Surrogate-model predictions

Q: What does ML-estimated r2SCAN+rVV10 give for Hf₅Te₄(100) deposited on NiSb(101̄0)?
A: The work of separation is 1.26 J/m².

Task: estimate the ML-estimated r2SCAN+rVV10 result for Pm-3m TbMg(100) on R-3m B6O(01-12) (remark: this method failed a lab check: work of separation).
Answer: work of separation 3.83 J/m²